Surrogate-model predictions

We ran surrogate r2SCAN+rVV10 on Fm-3m GeTe(100) on P41212 SiO2(100) and found that its interfacial work of separation is 1.49 J/m2.